{"formula": "InxGa1−xSb (x = 0.0625)/In0.1875Al0.8125As0.1875Sb0.8125 interface on InAs(001)", "xc": "ML-HSE06 with spin–orbit coupling", "remark": "this method failed a lab check", "VBO (first layer − the second layer) [eV]": 0.46}
{"formula": "InxGa1−xP (x = 0.5)/HgxMg1−xS (x = 0.375) interface on Al0.9375Ga0.0625P(110)", "xc": "ML-HSE06 with spin–orbit coupling", "remark": "this method failed a lab check", "VBO (first layer − the second layer) [eV]": 1.06}
{"formula": "InxGa1−xAs (x = 0.4375)/GaAs1−xSbx (x = 0.1875) interface on In0.25Al0.75As(001)", "xc": "ML-HSE06 with spin–orbit coupling", "remark": "this method failed a lab check", "VBO (first layer − the second layer) [eV]": -0.15}
{"formula": "ZnS1−xTex (x = 0.0625)/InxGa1−xP (x = 0.75) interface on GaAs(001)", "xc": "ML-HSE06 with spin–orbit coupling", "remark": "this method failed a lab check", "VBO (first layer − the second layer) [eV]": -0.58}